Estimated by a model fitted to DFT

1. LuMg(110)/MgO(100): ML-predicted r2SCAN+rVV10 (remark: this method failed a lab check: work of separation) W_sep 1 J/m2
2. Al(111) on CaTiO3(001) (orthorhombic perovskite structure): ML-predicted r2SCAN+rVV10 (remark: this method failed a lab check: a work of adhesion's change between two substrates) W_sep 1.1 J/m2